Note: every value here is a machine-learned estimate of the named method's result; none was calculated or measured. Some random noise has been added.

The binding energy (cost of moving the two defects far apart, all species neutral) for Sn substituting for Si and the P-on-C substitution on neighbouring sites in SiC (P63mc), according to ML-HSE06, is 0.8 eV.
The ML-r2SCAN prediction for the interfacial segregation energy (energy at the preferred interface site, taking the semiconductor interior as zero) of the Lu5Si3/Si(001) interface with an interstitial Cu atom (remark: an idealized interface) is about -1.5 eV.
For reference, the ML-r2SCAN dopant segregation energy for the Y5Sn3/Si(001) interface with an extra B atom between lattice sites (remark: an idealized interface) is about -2.7 eV.
Note on the Li interstitial at the Si(111) face beneath a layer of Sr (remark: an idealized interface): segregation energy per atom (most stable interface position minus a position inside the semiconductor) with ML-r2SCAN is about -0.7 eV.
The stepwise interstitial binding energy that ML-HSE06 assigns to O at an interstitial site attached to a complex of one vacancy and two P on adjoining lattice sites in silicon (remark: all defects neutral) is about 2.47 eV.
In ML-HSE06, the pair binding energy associated with the nearest-neighbour configuration of Br substituting for Se and substitutional Hf on the W site in WSe2 (P63/mmc) (remark: all defects neutral) is about 1.9 eV.
